Estimated by a model fitted to DFT

[estimated HSE06] wurtzite AlN [P63mc], one La atom in place of a host Al atom with substitutional Ti on the Al site as its nearest neighbour: binding energy at E_F = mid-gap = 0.26 eV